Estimated by a model fitted to DFT

Crystal; Theory; Remark; Work of separation W_sep [J m⁻²]
MgCu₂ (100)/Rb₂TeCl₆ (100) interface; ML-r2SCAN+rVV10; this method failed a lab check: work of separation; 0.36
CuAl₂ (110)/MoSe₂ (0001) interface; ML-r2SCAN+rVV10; this method failed a lab check: work of separation; 0.52